{"formula": "intermetallic Pt₈Cu₇Au₃(150)", "sg": "Cmmm", "xc": "ML-r2SCAN+rVV10", "work function [eV]": 5.29}
{"formula": "lanthanum manganese gold germanide LaMnAuGe₂", "sg": "I4̄m2", "case": "(112)-oriented surface", "xc": "ML-DFT (r2SCAN)", "adsorption energy of OH by r2SCAN [eV]": -1.11}
{"formula": "Ba2MoIr4S2O10", "sg": "P1", "xc": "ML-DFT (r2SCAN)", "bulk modulus [GPa]": 98}
{"formula": "monolayer HfS2 on ZrSiSe", "xc": "ML-r2SCAN+rVV10", "unrelaxed work of separation [J/m²]": 0.25}
{"formula": "magnesium beryllium sulfide MgBe₃S₄", "sg": "I4̄2m", "xc": "ML-DFT (r2SCAN)", "electronic permittivity": 4.65}
{"formula": "BaY2HgS5", "sg": "I4/mcm", "xc": "ML-hybrid DFT (HSE06)", "estimated band gap [eV]": 1.92}
{"formula": "magnesium aluminum phosphide Mg₃AlP₃", "sg": "Pnma", "case": "titanium-on-aluminum substitution (Ti_Al)", "xc": "ML-r2SCAN with HSE06 band edges", "remark": "further charges may be stable", "transition level above valence band (0/-1) [eV]": 1.65}
{"formula": "C₃H₅N₃S", "sg": "P2₁/c", "xc": "ML-r2SCAN+rVV10", "bulk modulus [GPa]": 13.5}
{"formula": "intermetallic Ca₂Zn₁₀Cu₂Ag", "sg": "Pmmm", "xc": "ML-DFT (r2SCAN)", "formation energy [eV/atom]": -0.17}
{"formula": "Zr₂P₂S₆", "sg": "P2₁/c", "xc": "ML-r2SCAN+rVV10", "bulk modulus [GPa]": 39.3}
{"formula": "SrMo₄O₈(PO₄)₂", "sg": "I4̄2m", "case": "molybdenum vacancy defect (v_Mo)", "xc": "ML-r2SCAN with HSE06 band edges", "remark": "further charges may be stable", "transition level above valence band (0/-1) [eV]": 1.50}
{"formula": "RuTa4Os3", "sg": "P-6m2", "case": "(11-22) surface", "xc": "ML-DFT (r2SCAN)", "surface energy [J/m2]": 2.81}
{"formula": "SnAsO₃F", "sg": "P2₁/c", "case": "tin interstitial (Snᵢ)", "xc": "ML-DD-RSH-CAM", "remark": "further charges may be stable", "transition level above valence band (0/-1) [eV]": 3.78}
{"formula": "Ba3Nb2S7", "sg": "I4/mmm", "case": "(001) surface", "xc": "ML-DFT (r2SCAN)", "work function [eV]": 3.22}
{"formula": "Rh(001) on K-ended KMgF3(001) (cubic perovskite structure)", "xc": "ML-r2SCAN+rVV10 with HSE06 band edges", "electron barrier [eV]": 5.71}
{"formula": "Zn2Ni2Au", "sg": "P4/mbm", "xc": "ML-DFT (r2SCAN)", "formation energy [eV/atom]": -0.12}